{"compound": "cubic HfRhSb (hafnium rhodium antimonide)", "space_group": "F-43m", "system": "(110) slab", "method": "ML-DFT-r2SCAN", "surface energy per unit area [J m⁻²]": 1.76}
{"compound": "orthorhombic CaIn2O4 (calcium indate)", "space_group": "Pnma", "system": "(100) slab", "method": "ML-DFT-r2SCAN", "surface energy per unit area [J m⁻²]": 1.25}
{"compound": "(01-12)-oriented rhombohedral As4Mg3Sb2 surface", "space_group": "R-3m", "method": "ML-r²SCAN+rVV10", "surface energy per unit area [J m⁻²]": 0.60}
{"compound": "monoclinic ScTiNiIr intermetallic", "space_group": "Cm", "system": "(100) slab", "method": "ML-DFT-r2SCAN", "surface energy per unit area [J m⁻²]": 1.83}
{"compound": "orthorhombic CdSO4 (cadmium sulfate)", "space_group": "Pmn2_1", "system": "(110) slab", "method": "ML-DFT-r2SCAN", "surface energy per unit area [J m⁻²]": 0.47}
{"compound": "(01-12)-oriented rhombohedral Cl3Sn4 surface", "space_group": "R-3m", "method": "ML-DFT-r2SCAN", "surface energy per unit area [J m⁻²]": 0.09}
{"compound": "tetragonal ZrNbN2 (zirconium niobium nitride)", "space_group": "P4/nmm", "system": "(001) slab", "method": "ML-DFT-r2SCAN", "surface energy per unit area [J m⁻²]": 1.41}
{"compound": "(100)-oriented triclinic O24SeSi5Zn12 surface", "space_group": "P1", "method": "ML-DFT-r2SCAN", "surface energy per unit area [J m⁻²]": 0.81}